A fitted model's guesses for materials that may not exist.

[ML-DFT (r2SCAN)] InRe on top of a-SiO2 (remark: a learned potential made the glass): rigid work of separation = 0.1 J/m^2
[ML-DFT (r2SCAN)] largely disordered Al3Cd on amorphous HfO2 with 7 O/nm² between them (remark: a learned potential made the glass): rigid work of separation = 3.7 J/m^2
[ML-DFT (r2SCAN)] MgRh on top of a-SiO2 (remark: a learned potential made the glass): rigid work of separation = 1.3 J/m^2
[ML-DFT (r2SCAN)] GaZn on top of a-HfO2 (remark: a learned potential made the glass): rigid work of separation = 0.9 J/m^2